Estimated by a model fitted to DFT

formula; case; theory; result
germanium; one Li atom in an interstitial position as a nearest neighbour of an extra F atom between lattice sites; estimated HSE06; energy released by the reaction F_i(-1) + Li_i(+1) → F_i–Li_i(0) 0.55 eV
monoclinic ZrO2; In substituting for Zr beside Ga in place of one O atom; ML-predicted HSE06; binding energy for E_F pinned at the conduction band's bottom 0.09 eV